Machine-learning estimates (not calculations).

formula  symmetry  theory  reflectance (650 nm) [%]
PdHf2Sb3  P-4m2  ML-DFT (r2SCAN)  51